Slide 4: Si7Mo3 at a glance
ML-estimated C11: 407 GPa